{"formula": "magnesium bismuth antimonide Mg₂BiSb₂", "sg": "Immm", "xc": "ML-r2SCAN+rVV10", "intraband plasma frequency [eV]": 5.7}
{"formula": "amorphous TiO₂/BaO-doped TeO₂ (8 mol% TiO₂ and 8 mol% BaO)", "xc": "ML-r2SCAN with HSE06's shift", "remark": "a learned potential made the glass; this method failed a lab check", "estimated Tauc gap [eV]": 3.6}
{"formula": "Mg2YTaO6", "sg": "P21/c", "case": "Mg on Y's site", "xc": "ML-r2SCAN with HSE06 band edges", "remark": "further charges may be stable", "ε(0/-) − Ev [eV]": 1.2}
{"formula": "amorphous SiO₂-Al₂O₃-Y₂O₃ (20.4 mol% Al₂O₃ and 7 mol% Y₂O₃, balance SiO₂)", "xc": "ML-r2SCAN", "remark": "a learned potential made the glass", "estimated Eg including tail states [eV]": 4.6}
{"formula": "amorphous Hf70Zr19P11 oxynitride with 32% N", "xc": "ML-r2SCAN with HSE06's shift", "remark": "a learned potential made the glass; this method failed a lab check", "estimated Tauc gap [eV]": 3.6}
{"formula": "YMn2NbO6", "sg": "R3", "xc": "ML-r2SCAN", "high-frequency dielectric constant ε∞ (r2SCAN)": 4.9}
{"formula": "barium zinc silicide Ba₂ZnSi", "sg": "P2₁/m", "xc": "ML-r2SCAN", "ΔEf [eV atom⁻¹]": -0.4}
{"formula": "Ba6IrHf", "sg": "C2/m", "xc": "ML-r2SCAN+rVV10", "bulk modulus [GPa]": 11}